Ca3 Ir4 Y1 Zn4 [P-43m]
functional: ML-HSE
estimated E_gap: 0.00 eV